ML estimates for known or invented materials (not calculations).

Formula, Space group, Functional, ρλ product along the best axis [×10⁻¹⁶ Ω m²]
AlNi3PPt2, Imm2, ML-r2SCAN, 12.9
Zn3Ni2Ru2, C2/m, ML-r2SCAN, 10.8
Sc4NSe3, Cmmm, ML-r2SCAN, 19.7
Sc4PtAs2O, P-6m2, ML-r2SCAN, 17.6
Mg8Fe, P-6m2, ML-r2SCAN, 14.7
CaSc2Ga, Cmcm, ML-r2SCAN, 29.7
MnPt5Ag2, I4/mmm, ML-r2SCAN, 10.9
BaTl10Bi, Pmmm, ML-r2SCAN, 16.8
SiNi12P3Ru8, Pmmm, ML-r2SCAN, 10.4
Ti4Al3Cr7Rh3, R3, ML-r2SCAN, 38.2
CaMg2Cu3Ge6Pt15, P63/mmc, ML-r2SCAN, 19.0
Ba8NiBr5, I-4, ML-r2SCAN, 59.6